Predictions of a model fitted to DFT for materials that may not exist:

crystal, space group, theory, polaron binding energy E_pol (electron) [meV]
CaLa4Cu6S10, P-1, ML-r2SCAN+rVV10 and r2SCAN, 49
La2WO6, P42/mnm, ML-r²SCAN, 262